Machine-learning estimates, not calculations

h-BN in P63/mmc, no. 194, As atom occupying a N lattice site paired with a Na interstitial / estimated HSE06 / pair binding energy (As_N^• + Na_i^• -> (As_N–Na_i)^••, > 0 is attractive): -0.65 eV
rutile TiO2 in P42/mnm, Al on Ti's site next to Re on Ti's site / ML-estimated HSE06 / pair binding energy (neutral pair from neutral constituents, > 0 is attractive): 2.72 eV
wurtzite ZnO, Cu interstitial paired with a vanadium interstitial / estimated HSE06 / pair binding energy (Fermi level at the conduction band minimum, > 0 is attractive): 0.07 eV
4H-SiC, P atom occupying a C lattice site paired with a Li interstitial / ML-estimated HSE06 / pair binding energy (P_C^• + Li_i′ -> (P_C–Li_i)^×, > 0 is attractive): 0.9 eV
rutile SnO2 in P42/mnm, Ga on Sn's site next to P on Sn's site / ML-predicted HSE06 / pair binding energy (Ga_Sn′ + P_Sn^• -> (Ga_Sn–P_Sn)^×, > 0 is attractive): 0.58 eV
zinc-blende ZnS, P atom occupying a S lattice site paired with a Cl interstitial / surrogate HSE06 / pair binding energy (Fermi level at the valence band maximum, > 0 is attractive): 0.63 eV
beta-Si3N4, C atom occupying a Si lattice site paired with a Li interstitial / estimated HSE06 / pair binding energy (Fermi level at the valence band maximum, > 0 is attractive): 0.24 eV
monoclinic Ga2O3, C atom occupying an O lattice site paired with a Na interstitial / ML-predicted HSE06 / pair binding energy (C_O′′ + Na_i^• -> (C_O–Na_i)′, > 0 is attractive): 1.07 eV